Surrogate-model predictions (not first-principles results)

compound; space group; system; functional; E_surf [J m⁻²]
Ga2AlNbO6; P21/m, monoclinic; (001) facet; ML-r²SCAN; 0.77
SrCoGe; I41md, tetragonal; (110) facet; ML-r²SCAN; 0.88
BaSrCd2Bi4; I4/mmm; (001) surface; ML-r²SCAN; 0.52
CaSr2O3; P-3m1, trigonal; (10-12) facet; ML-r²SCAN; 0.63
Y5RuPd4; P4/mmm, tetragonal; (100) facet; ML-r²SCAN; 1.55
Mn28Zn4Ni10Rh; P-1, triclinic; (010) facet; ML-r²SCAN; 1.86
Ca3Ga3N5; P-1, triclinic; (-111) facet; ML-r2SCAN+rVV10; 1.30
Pd4CuAu4; I4/mmm, tetragonal; (103) facet; ML-GGA-PBEsol; 1.57
Li2InAlGe4; Cc; (010) surface; ML-r2SCAN+rVV10; 0.96
Co2Fe4O9; P-3c1, trigonal; (10-12) facet; ML-r²SCAN; 1.46
Cu2Co4SnAs; P4/mmm, tetragonal; (102) facet; ML-r²SCAN; 1.39
YFeF6; Fm-3m, cubic; (211) facet; ML-r2SCAN+U; 0.80
BaCa2HfO5; F-43m, cubic; (100) facet; ML-r²SCAN; 0.90
TmPd2Zn; Pnma, orthorhombic; (001) facet; ML-r²SCAN; 1.37
PbMg16Cd7Te8Sb16; Pm, monoclinic; (13-1) facet; ML-r²SCAN; 0.37
Nb7CN6; P-6m2, hexagonal; (10-10) facet; ML-r²SCAN; 2.79
LiIrGe4; I4/mcm; (101) surface; ML-r2SCAN+rVV10; 1.06
K4Cd2GeSiTe8; P-42m, tetragonal; (201) facet; ML-r2SCAN+rVV10; 0.37
MgNi4B4; P42/n, tetragonal; (130) facet; ML-r²SCAN; 1.72
TaNb14W; Cmmm, orthorhombic; (131) facet; ML-r²SCAN; 2.35
Mn3Se4; P-1; (010) surface; ML-r²SCAN; 0.36
TiCu2P2; P63/mmc, hexagonal; (10-10) facet; ML-r²SCAN; 0.95
YAgTe2; P3m1, trigonal; (11-20) facet; ML-r²SCAN; 0.39
Ca4GeAsI; Fdd2, orthorhombic; (100) facet; ML-r²SCAN; 0.59